Within ML-RPBE, the Be₄IrPdPbAu (110) surface (space group F4̄3m) is found to have an adsorption energy of atomic hydrogen at the GGA-RPBE level of -0.28 eV.

the Cu(110)–ML HfSe₂ interface was studied in ML-r2SCAN+rVV10 with HSE06 band edges (remark: this method failed a lab check), where its Schottky barrier to the conduction band equals 0.18 eV.

the Sr₃NpCu₂Sn₂Ge₄ (114) surface (space group P4̄m2) was studied in ML-DFT-LDA, where its vacuum work function equals 3.82 eV.

Te6Ga5 (space group Cm) was studied in ML-r2SCAN meta-GGA, where its K_0 equals 24.9 GPa.

Within ML-r2SCAN+rVV10, a film of half-Heusler YNiSb(110) on cubic ZrOS(110) (remark: this method failed a lab check) is found to have an ideal work of separation of 1.51 J/m2.

Within ML-r2SCAN meta-GGA, CaAg2Ga (space group Pnma) is found to have an elastic shear modulus of 25.3 GPa.

Within ML-r2SCAN meta-GGA, Ni₂V₂O₇ (nickel vanadium oxide) (space group P2₁/c) is found to have an optical dielectric constant of 4.96.

amorphous Ni9Se91 was studied in ML-r2SCAN meta-GGA (remark: a learned potential made the glass), where its zero-frequency dielectric constant equals 9.2.

Within ML-r2SCAN+rVV10, the NdSb₃S₆ (101̄) surface (space group P2₁/m) (remark: 4f levels left out) is found to have an E_vac − E_VBM of 5.37 eV.

Within ML-r2SCAN+rVV10, the PtBrCl (101̄) surface (space group P1̄) is found to have a specific surface energy of 0.15 J/m2.

tin indium zinc strontium oxide glass (In/(Sn+In+Zn+Sr) = 0.36, Zn/(Sn+In+Zn+Sr) = 0.18, Sr/(Sn+In+Zn+Sr) = 0.08) was studied in ML-r2SCAN with HSE06's shift (remark: a learned potential made the glass; this method failed a lab check), where its estimated Tauc gap energy E_T equals 2.24 eV.

The Ga–Ir antisite pair in Ba₂₀Ga₅Ir₇O₄₄ (barium gallium iridium oxide) (space group Pm) (charge: 0) was studied in ML-r2SCAN meta-GGA, where its energy required to interchange two atoms on nearby lattice sites equals -0.11 eV.

MgGa₂Te₄ (magnesium gallium telluride) (space group I4̄) was studied in ML-HSE06 hybrid DFT, where its estimated band-gap energy equals 2.14 eV.

La₄AlTe₃ (lanthanum aluminum telluride) (space group I4/mmm) was studied in ML-r2SCAN meta-GGA, where its ΔE_f equals -1.47 eV per atom.

The point defect v_O⁰ in Sr₆Hf₃NbO₁₄ (strontium hafnium niobium oxide) (space group I4/mmm) (at the O-rich extreme) was studied in ML-r2SCAN meta-GGA, where its defect formation enthalpy ΔH_f equals 6.41 eV.

Within ML-r2SCAN+rVV10, TlLiHfSe₃ (thallium lithium hafnium selenide) (space group Pnma) is found to have a K_0 of 37.4 GPa.